Estimated by a model fitted to DFT

When the 1NN complex of one Ag atom in place of a host Si atom with the Be interstitial in quartz (SiO2) (P3221) is calculated with estimated HSE06, the binding energy with pair and constituents neutral is 9.02 eV.
We ran estimated HSE06 on Al at a site normally held by W with the P_W substitutional defect as its nearest neighbour in bulk 2H-WSe2 and found that its pair binding energy at total charge -1 is 0.65 eV.
When a N interstitial beside a Cr interstitial in silicon is calculated with surrogate HSE06, the equilibrium binding energy at mid-gap is 1.6 eV.
We ran surrogate HSE06 on N on Ge's site next to Te on Ge's site in germanium and found that its energy gain upon N_Ge(-1) + Te_Ge(+2) → N_Ge–Te_Ge(+1) is 1.77 eV.
When Lu on Ga's site next to Sn on Ga's site in beta-Ga2O3 (C2/m) is calculated with surrogate HSE06, the binding energy (positive if they attract) (between neutral defects) is -0.04 eV.
We ran surrogate HSE06 on substitutional sulfur on the oxygen site next to interstitial vanadium in bixbyite In2O3 and found that its binding energy (> 0 is attractive) for neutral pair from neutral constituents is 0.22 eV.
We ran estimated HSE06 on one Ge atom in place of a host Be atom adjacent to the V_O defect in wurtzite BeO and found that its binding energy of the neutral pair is 2.61 eV.
We ran surrogate HSE06 on a complex of a Ga atom occupying a Si site and a Cl interstitial in Si2N2O (Cmc21) and found that its binding energy for E_F pinned at mid-gap is -0.1 eV.
We ran ML-HSE06 on a nearest-neighbor pair of a V_O vacancy and La in place of one Sn atom in alpha-SnO (P4/nmm) and found that its fixed-charge binding energy (q = -1) is 0.26 eV.
We ran surrogate HSE06 on the Sr-on-La substitution in the first coordination shell of the Si-on-O substitution in hexagonal La2O3 (P-3m1) and found that its binding energy of the +1 complex is 0.69 eV.
When one Na atom in an interstitial position directly beside substitutional Ba on the Zr site in monoclinic ZrO2 (P21/c) is calculated with ML-predicted HSE06, the neutral-state association energy is 3.88 eV.
When the nearest-neighbour configuration of Sn substituting for Ge and As at a site normally held by Ge in SiGe, ordered as zinc blende (the real alloy is random) is calculated with ML-predicted HSE06, the binding energy of the neutral pair is 0.02 eV.
When a complex of rhenium on the zinc site and silicon on the tellurium site in sphalerite ZnTe is calculated with ML-predicted HSE06, the binding energy (positive if they attract) (between neutral defects) is 0.92 eV.
We ran estimated HSE06 on a complex of cadmium in place of one carbon atom and a copper interstitial in cubic diamond (C) and found that its fixed-charge binding energy for Cd_C(-1) + Cu_i(+1) → Cd_C–Cu_i(0) is 2.83 eV.
When substitutional Mg on the C site and Sn substituting for C side by side in 4H-SiC (P63mc) is calculated with ML-HSE06, the pair binding energy at total charge +2 is 1.53 eV.
When Sc occupying one B site and O at a site normally held by N side by side in bulk hexagonal BN is calculated with ML-HSE06, the binding energy for E_F pinned at mid-gap is 1.7 eV.
When the C-on-N substitution as a nearest neighbour of a single F interstitial in wurtzite GaN (P63mc) is calculated with ML-predicted HSE06, the binding energy (attraction positive) for C_N(0) + F_i(-1) → C_N–F_i(-1) is 0.63 eV.
We ran surrogate HSE06 on Al substituting for In with Zr occupying one In site as its nearest neighbour in zinc-blende InP and found that its binding energy with the Fermi level at the conduction band's bottom is -0.04 eV.
We ran estimated HSE06 on P replacing a Zn atom paired with a H interstitial in wurtzite ZnO and found that its neutral binding energy is 0.23 eV.
When interstitial H next to interstitial Ni in α-CaF2 is calculated with estimated HSE06, the fixed-charge binding energy (q = -1) is 0.42 eV.
We ran ML-predicted HSE06 on Y on Ti's site next to interstitial C in anatase TiO2 and found that its complex binding energy, Y_Ti(-1) + C_i(+2) → Y_Ti–C_i(+1) is 0.43 eV.
When the nearest-neighbour configuration of Hf on the Ge sublattice and La at a site normally held by Ge in rutile GeO2 (P42/mnm) is calculated with ML-predicted HSE06, the binding energy (positive if they attract) (Hf_Ge(0) + La_Ge(-1) → Hf_Ge–La_Ge(-1)) is 0.13 eV.
We ran ML-estimated hybrid DFT (HSE06) on C on N's site next to interstitial vanadium (V, which isn't a vacancy) in beta-Si3N4 (P63/m) and found that its binding energy of the complex (positive = bound) for Fermi energy at the valence band edge is -0.24 eV.
When Zr on the Hf sublattice in the first coordination shell of substitutional Te on the O site in ferroelectric orthorhombic HfO2 is calculated with ML-predicted HSE06, the energy released by the reaction Te_O(+6) + Zr_Hf(0) → Te_O–Zr_Hf(+6) is 0.17 eV.
We ran estimated HSE06 on an oxygen atom occupying an arsenic site beside substitutional fluorine on the arsenic sublattice in cubic BAs and found that its binding energy (Fermi level at mid-gap) is 1.23 eV.
We ran ML-HSE06 on the first-neighbour pair formed by interstitial N and the P_Mg substitutional defect in rock-salt MgO and found that its complex binding energy, P_Mg(+3) + N_i(+2) → P_Mg–N_i(+5) is -1.3 eV.
When one P atom in place of a host Mo atom directly beside substitutional W on the Mo site in bulk 2H-MoS2 is calculated with ML-estimated HSE06, the binding energy evaluated at the conduction band's bottom is -0.09 eV.
We ran ML-predicted HSE06 on P on the W sublattice directly beside substitutional Si on the W site in bulk 2H-WS2 and found that its neutral complex dissociation energy is 0.21 eV.
We ran estimated HSE06 on a vacancy left by a missing In atom and the O_i defect side by side in crystalline InGaZnO4, with Ga and Zn ordered in rows and found that its energy gain upon v_In(-3) + O_i(0) → v_In–O_i(-3) is 0.7 eV.
When substitutional Na on the Al site as a nearest neighbour of interstitial Mn in wurtzite AlN (P63mc) is calculated with surrogate HSE06, the charge-conserving binding energy for Na_Al(0) + Mn_i(+2) → Na_Al–Mn_i(+2) is 2.74 eV.
We ran ML-estimated HSE06 on the Mn-on-Ga substitution and Ga at a site normally held by Sb side by side in zinc-blende GaSb and found that its pair binding energy (Ga_Sb(-1) + Mn_Ga(-1) → Ga_Sb–Mn_Ga(-2)) is 0.36 eV.
We ran ML-HSE06 on a complex of silicon on the aluminum site and a Te_O substitution in alpha-Al2O3 (R-3c) and found that its neutral-state association energy is 1.04 eV.